Learned estimates of DFT results for materials that may not exist (not calculations)

ML-r2SCAN run on Zn₉Co₂Ca in I4₁/amd, #141, Zn and Co on each other's sites, charge: 0 finished: energy cost of swapping two nearby atoms = 0.20 eV
ML-r2SCAN run on a-SiAlYOxNy (Si:Al:Y = 79:12:9, O:N = 63:37) (remark: a learned potential made the glass) finished: E_form = -2.23 eV per atom